Estimates for ideal, clean interfaces

Crystal  Functional  Remark  Result
CaIn2P2(0001)/ZrGeO4(001) junction  surrogate r2SCAN+rVV10  -  work of interfacial separation 1.11 J/m2
ErMg(100)/FeCo(110) junction  surrogate r2SCAN+rVV10  -  work of interfacial separation 3.18 J/m2
Ni3N(0001)/Pa(101) junction  surrogate r2SCAN+rVV10  -  work of interfacial separation 6.45 J/m2
P63/mcm Mn5Ge3(10-10) on P63/mcm Nb5N6(10-10)  surrogate r2SCAN+rVV10  -  work of interfacial separation 2.73 J/m2
HfSi2(010)/Co2Si(100) junction  surrogate r2SCAN+rVV10  -  work of interfacial separation 5.55 J/m2
Co(0001) on C(111) (diamond structure)  surrogate r2SCAN+rVV10  this method failed its lab check  work of separation (WoS) 2.39 J/m2
Ir2P(100)/NiB(111) junction  surrogate r2SCAN+rVV10  -  work of interfacial separation 5.42 J/m2
CrB(010)/NaRhO2(10-14) junction  surrogate r2SCAN+rVV10  this method failed a lab check: work of separation  work of interfacial separation 2.9 J/m2
Pm-3n V3Sn(100) on Fm-3m SrS(100)  surrogate r2SCAN+rVV10  this method failed a lab check: work of separation  work of interfacial separation 0.97 J/m2
Fm-3m Au(111) on Cmcm TiSi2(001)  surrogate r2SCAN+rVV10  -  work of interfacial separation 2.36 J/m2
CoGe2(111)/tetragonal YSi2(101) junction  surrogate r2SCAN+rVV10  -  work of interfacial separation 2.23 J/m2
PtTe(0001)/Ir(110) junction  surrogate r2SCAN+rVV10  -  work of interfacial separation 2.38 J/m2
Cr3C(001)/SiO2(100) [P4_12_12] junction  surrogate r2SCAN+rVV10  this method failed a lab check: work of separation  work of interfacial separation 3.17 J/m2
MgBr2(0001)/AlInN2(010) [wurtzite (10-10)] junction  surrogate r2SCAN+rVV10  -  work of interfacial separation 0.34 J/m2
hexagonal CdSe(11-20)/La3TaO7(110) junction  surrogate r2SCAN+rVV10  -  work of interfacial separation 0.95 J/m2
Cu2ZnSiTe4(110)/MgI2(0001) junction  surrogate r2SCAN+rVV10  -  work of interfacial separation 0.14 J/m2
Fm-3m LiF(100) on I41/amd Mg2NF(001)  surrogate r2SCAN+rVV10  -  work of interfacial separation 1.26 J/m2
CuAl2(101)/MgTe(10-10) junction  surrogate r2SCAN+rVV10  this method failed a lab check: work of separation  work of interfacial separation 0.67 J/m2
rock-salt NbN(100)/NbIr(101) junction  surrogate r2SCAN+rVV10  -  work of interfacial separation 2.98 J/m2
Ni3B(011)/HfO2(010) [Pbca] junction  surrogate r2SCAN+rVV10  this method failed a lab check: work of separation  work of interfacial separation 1.99 J/m2
TaC(100)/BaHI(001) junction  surrogate r2SCAN+rVV10  this method failed a lab check: work of separation  work of interfacial separation 0.38 J/m2
Pnma PtGe(001) on P63/mmc Zn(10-10)  surrogate r2SCAN+rVV10  -  work of interfacial separation 1.74 J/m2
Ir3Ge7(110)/Mo2N(101) junction  surrogate r2SCAN+rVV10  -  work of interfacial separation 4.33 J/m2
Ru(10-11)/HfSi(210) junction  surrogate r2SCAN+rVV10  -  work of interfacial separation 5.09 J/m2
TaRu(110)/BaNb4O6(100) junction  surrogate r2SCAN+rVV10  -  work of interfacial separation 3.8 J/m2
cubic TaN(100)/TiPtSn(100) junction  surrogate r2SCAN+rVV10  this method failed a lab check: work of separation  work of interfacial separation 1.99 J/m2
Nb(110)/TiGe2(010) junction  surrogate r2SCAN+rVV10  -  work of interfacial separation 3.54 J/m2
V3B2(100)/InSe(0001) [P6_3/mmc] junction  surrogate r2SCAN+rVV10  this method failed a lab check: work of separation  work of interfacial separation 1.86 J/m2
MgO(100)/SnSe(111) [Cmcm] junction  surrogate r2SCAN+rVV10  -  work of interfacial separation 0.42 J/m2
BiTi8O7(010)/BaO(100) junction  surrogate r2SCAN+rVV10  this method failed a lab check: work of separation  work of interfacial separation 1.04 J/m2
Os(0001)/FePd(101) junction  surrogate r2SCAN+rVV10  -  work of interfacial separation 4.92 J/m2
Nb(110)/Na2PtO2(010) junction  surrogate r2SCAN+rVV10  this method failed a lab check: work of separation  work of interfacial separation 1.65 J/m2